Estimates, from a fitted model

Does anyone have the ML-estimated elastic constant c12 of hexagonal AlIrSc [#194] handy?
It's 157 GPa.

Does anyone have the ML-estimated Debye temperature of LaPd3Si handy?
It's 259 K.

Does anyone have the ML-estimated band gap of CrFeLa2O6 handy?
It's 1.63 electronvolts.

Does anyone have the ML-estimated Debye temperature of NdGe2Pd2 handy?
It's 292 K.

Does anyone have the ML-estimated Debye temperature of orthorhombic AsGdRe2Zn (#63) handy?
It's 262 K.

Does anyone have the ML-estimated melting temperature T_m of F5LiSi handy?
It's 495 kelvins.

Does anyone have the ML-estimated κ_L of AlBa3Sb3 handy?
It's 1.04 W/(m K).

Does anyone have the ML-estimated band gap of InS3Sc handy?
It's 2.07 electronvolts.

Does anyone have the ML-estimated average atomic volume of BaSb handy?
It's 40.0 Å^3.

Does anyone have the ML-estimated Debye temperature of Mo5P0.28B2.72 handy?
It's 533 K.

Does anyone have the ML-estimated Debye temperature of Cu0.03As1.24P0.7Te2.94 handy?
It's 183 K.

Does anyone have the ML-estimated average atomic volume of AgAlH5 handy?
It's 9.90 Å^3.

Does anyone have the ML-estimated band gap of Cd(Al15Te23)2 handy?
It's 2.39 electronvolts.

Does anyone have the ML-estimated band gap of Cs0.08Li3.92WO5 handy?
It's 4.17 electronvolts.

Does anyone have the ML-estimated Debye temperature of Ba2IrLaO6 handy?
It's 332 K.

Does anyone have the ML-estimated band gap of Ag3I0.67SBr0.33 handy?
It's 0.98 electronvolts.